Machine-learning estimates, not calculations

[ML-predicted HSE06 hybrid DFT] SiC (P63mc), Sr migration by the interstitial mechanism, 4H, charge +2: migration barrier = 2.49 eV